These calculated values have been blurred a little, so none is exact

{"compound": "HfO2", "space_group": "Pca21", "system": "mobile interstitial B, q = -1, polar orthorhombic", "method": "approximate HSE06", "hopping barrier for long-range diffusion (along [1 0 0]) [eV]": 1.2}
{"compound": "4H-SiC", "space_group": "P63mc", "system": "C on Si's site next to interstitial N", "method": "approximate HSE06", "remark": "C_Si–N_i(-1) can rearrange into a lower defect; C_Si–N_i can rearrange into a lower defect; N_i can rearrange into a lower defect", "binding energy (positive if they attract) (C_Si(0) + N_i(-1) → C_Si–N_i(-1)) [eV]": 1.67}
{"compound": "α-Al2O3", "space_group": "R-3c", "system": "nearest-neighbor pair of an O vacancy and a Hf_Al substitution", "method": "approximate HSE06", "defect-pair binding energy for Hf_Al(-1) + v_O(0) → Hf_Al–v_O(-1) [eV]": 2.31}